Surrogate-model predictions for possibly hypothetical materials (not first-principles results).

## barium in palladium at 550 K
ML-DFT (r2SCAN) results
grain boundary segregation free energy: -1.45 eV

## P in Cu at 650 K
ML-DFT (r2SCAN) results
grain boundary segregation free energy: -0.85 eV

## Ca in Cu at 450 K
ML-DFT (r2SCAN) results
grain boundary segregation free energy: -1.41 eV

## technetium in aluminum at 550 K
ML-DFT (r2SCAN) results
grain boundary segregation free energy: -0.28 eV